Estimates for ideal, clean interfaces

{"compound": "NbB2(0001) (P6/mmm) covered by PtGe(101) (Pnma)", "method": "ML-r2SCAN+rVV10", "work of separation (WoS) [J m⁻²]": 4.36}
{"compound": "GaN(10-10) (P6_3mc) covered by Hf3AlN(021) (Cmcm)", "method": "ML-r2SCAN+rVV10", "remark": "this method failed a lab check: work of separation", "work of separation (WoS) [J m⁻²]": 3.22}
{"compound": "Fm-3m La(111) on P6/mmm MgB2(10-11)", "method": "ML-r2SCAN+rVV10", "work of separation (WoS) [J m⁻²]": 2.4}
{"compound": "YSb(100) (Fm-3m) covered by Co2MnAl(100) (Fm-3m)", "method": "ML-r2SCAN+rVV10", "work of separation (WoS) [J m⁻²]": 2.23}
{"compound": "Sr4As2O(001) (I4/mmm) covered by Pd(100) (Fm-3m)", "method": "ML-r2SCAN+rVV10", "remark": "this method failed a lab check: work of separation", "work of separation (WoS) [J m⁻²]": 1.86}
{"compound": "VH2(111) (Fm-3m) covered by PdCu3(100) (Pm-3m)", "method": "ML-r2SCAN+rVV10", "work of separation (WoS) [J m⁻²]": 2.71}
{"compound": "TaNi2(001) (I4/mmm) covered by Na(100) (Im-3m)", "method": "ML-r2SCAN+rVV10", "work of separation (WoS) [J m⁻²]": 1.8}
{"compound": "P42/mnm RuO2(101) on P6/mmm NdGa2(10-11)", "method": "ML-r2SCAN+rVV10", "work of separation (WoS) [J m⁻²]": 2.95}
{"compound": "Na2Se(110) (Fm-3m) covered by ScNi2(110) (Fd-3m)", "method": "ML-r2SCAN+rVV10", "remark": "this method failed a lab check: work of separation", "work of separation (WoS) [J m⁻²]": 1.36}
{"compound": "Fm-3m Pt(100) on Ibam Ti6Ge5(010)", "method": "ML-r2SCAN+rVV10", "work of separation (WoS) [J m⁻²]": 4.93}
{"compound": "Pm-3m TiRe(100) on Pnma LaBO3(101)", "method": "ML-r2SCAN+rVV10", "remark": "this method failed a lab check: work of separation", "work of separation (WoS) [J m⁻²]": 1.36}
{"compound": "Ti8Se3(20-1) (C2/m) covered by CoGa(110) (Pm-3m)", "method": "ML-r2SCAN+rVV10", "work of separation (WoS) [J m⁻²]": 3.75}